Estimated by a model fitted to DFT

Sc2O3 (Ia-3), diffusing C interstitials carrying total charge 0, bixbyite by ML-estimated HSE06 → kinetic barrier to long-range diffusion 2.27 eV